At the ML-HSE06 + SOC level, a GaSb0.125As0.875/Ga0.875In0.125As heterostructure on In0.75Al0.25As(001) (remark: this method failed a lab check) shows a conduction band discontinuity ΔE_c (positive if higher in In0.125Ga0.875As) of -0.05 eV.
At the ML-r2SCAN+rVV10 level, the (001) surface of LaDyO2F2 [No. 51] shows a surface energy of 0.91 J/m².
At the ML-r2SCAN+rVV10 level, the (011) surface of Ba3Ag3PN2 [Imma] shows a work function of 2.36 eV.
According to ML-r2SCAN+rVV10 with HSE06 band edges, substitutional europium on the silver site in AgIn3P2Se2 [No. 115] (in the growth that favours it most) (remark: further charges may be stable) has a defect formation energy E^f for a mid-gap Fermi level of 0.95 eV.
At the ML-r2SCAN+rVV10 with HSE06 band edges level, Gd2O3(110) covered by SnTe(100) (remark: 4f levels left out) shows a valence band discontinuity ΔE_v (positive if higher in SnTe) of 3.45 eV.
According to ML-r2SCAN+D3, amorphous S0.84Te0.12As0.04 (remark: a learned potential made the glass) has a predicted band gap E_g excluding band-tail states of 1.88 eV.
According to ML-r²SCAN, ZrSi2N4 [No. 14] has a bulk elastic modulus of 202 GPa.
At the ML-r²SCAN level, the neutral tungsten vacancy in BaLa5Ag15W [No. 12] (W-rich) shows a ΔE_f of 0.18 eV.
According to ML-HSE, LaSbO4 [No. 15] has a predicted band gap E_g of 4.36 eV.
At the ML-r²SCAN level, H17C12N7O4 [C2] shows a bulk elastic modulus of 15.0 GPa.
At the ML model of a dielectric-dependent hybrid + SOC level, β-Al0.5Ga1.5O3/β-In0.5Ga1.5O3 on β-Al0.75In0.5Ga0.75O3(010) (remark: this method failed a lab check) shows a conduction band discontinuity ΔE_c (positive if higher in β-In0.5Ga1.5O3) of -0.84 eV.
At the ML-r2SCAN+rVV10 with HSE06 band edges level, hexagonal CdS(11-20) covered by CaSe(100) shows a valence band discontinuity ΔE_v (positive if higher in CaSe) of 0.44 eV.
At the ML-r2SCAN+rVV10 level, Nb2Se(001) deposited on Hf3Ge(100) (remark: this method failed a lab check) shows a work of separation of 2.43 J/m².
According to ML-r2SCAN+rVV10, ZrN(100)/1L WSi2N4 has a work per unit area to rigidly separate the interface of 0.61 J/m².
At the ML-r2SCAN+rVV10 with HSE06 band edges level, ZrS3(001) covered by In4Te3(100) shows a valence band discontinuity ΔE_v (positive if higher in In4Te3) of 1.71 eV.
At the ML model of a dielectric-dependent hybrid + SOC level, a β-In0.25Al0.75LuO3/β-Ga0.5Al1.5O3 heterostructure on β-Al0.75In0.5Ga0.75O3(001) (remark: this method failed a lab check) shows a conduction band discontinuity ΔE_c (positive if higher in β-Al1.5Ga0.5O3) of -0.11 eV.
According to ML-r2SCAN+U, YCrSeO6 [P-31c] (at 300 K) has a lattice thermal conductivity κ_pure of isotopically pure material of 12.6 W/mK.
At the ML-r²SCAN level, Rb3AcSb2O6 [No. 164] shows a static k value of 9.3.
According to ML-r2SCAN with HSE06 band edges, Al on Ti's site in Ti3Sn7O20 [Cmmm] (remark: further charges may be stable) has an acceptor level (0/-1) above E_v of 0.79 eV.
At the ML-r2SCAN+rVV10 with HSE06 band edges level, Sr3GeO(100) covered by Li2S(111) shows a valence band discontinuity ΔE_v (positive if higher in Li2S) of -3.64 eV.
At the ML-r2SCAN+rVV10 with HSE06 band edges level, the Na(110)/BaMoO4(101) interface, fit 2 (remark: this method failed a lab check) shows an electron injection barrier of 0.42 eV.
According to ML-HSE, Ag vacancy in C6H6AgPO3S [P21/c] (remark: further charges may be stable) has an acceptor level (0/-1) above E_v of 0.98 eV.
According to ML-r2SCAN+rVV10 with HSE06 band edges, Mg2Ge(110) covered by SiO2(001) (P4_12_12) has a valence band discontinuity ΔE_v (positive if higher in SiO2) of -5.00 eV.
According to ML-r2SCAN+rVV10, Ca3Ga2P4 [C2/c] has a κ_L (avg., isotopically pure, 300 K, r2SCAN-BTE) of 2.47 W/mK.
At the ML-r2SCAN+rVV10 level, Co4Pt [I4/m] shows a bulk elastic modulus of 225 GPa.
According to ML-r2SCAN+rVV10, the (10-14) surface of TlSbTe2 [R-3m] has a valence band maximum below the vacuum level of 4.54 eV.
At the ML-r²SCAN level, ZrTi2Ru3 [No. 123] shows a G-modulus of 105 GPa.
At the ML-r²SCAN level, RbY(CO3)2 [No. 141] shows an effective mass of holes of 3.3 mₑ.
According to ML-r²SCAN, V3Cu3O7 [No. 62] has a bulk elastic modulus of 157 GPa.
At the ML-r²SCAN level, the (331) surface of TiZrTc2 [Fm-3m] shows a surface energy of 2.61 J/m².
According to ML-HSE, MgCd2ZnS4 [I-4] has a predicted band gap E_g of 2.91 eV.
According to ML-r²SCAN, a stack with a mixed oxide of thallium (75%) and beryllium (25%) between amorphous SiO2 and amorphous HfO2 (remark: a learned potential made the glass; this method failed a lab check; the HfO2 is largely crystalline) has a V_th shift of -1.034 V.